Estimates, from a fitted model

# ML-estimated bulk modulus [GPa]; ML-estimated thermal conductivity [W/(m K)]; ML-estimated energy of formation [eV atom⁻¹]
ScRu4P12: 177 7.8 -0.65
BaP2S6: 23.7 1.44 -0.91
RbAlSi2S6: 24.0 1.29 -1.18
orthorhombic LiSc0.99Cr0.01SiO4 (space group Pnma, orthorhombic): 124 4.94 -3.34
SiCoO2: 137 10.7 -2.07
Ba-Co compound BaCo2: 55 8.3 0.14
Nb-In compound NbIn2: 96 14.0 -0.11
CuSiNi6C4: 189 15.1 0.00
Ni(W3Se4)2: 65 2.16 -0.41
ruthenium iridium selenide (Ru0.91Ir0.09Se2): 153 7.3 -0.55
YBTe3: 30.6 1.52 -0.72
AgOs2O6: 205 11.5 -0.88
NbPO: 216 8.5 -1.74
rubidium copper oxide (Rb2CuO2): 36.1 1.72 -1.23
NaNiH3: 61 23.6 -0.19
ruthenium dinitride: 339 74 0.26
Pb2CoReO6: 116 1.75 -1.45
europium cobalt silicide (EuCo3Si2): 144 16.3 -0.56
Ge4NF7: 21.0 1.22 -1.96
iron carbide (Fe85C15): 165 13.6 0.03
magnesium calcium selenide (MgCaSe2): 54 4.02 -1.89
Mo7O12Eu: 198 5.0 -2.13
Re0.05Mo0.95B2: 300 59 -0.41
BrH4As4O6Cl: 20.1 1.59 -0.99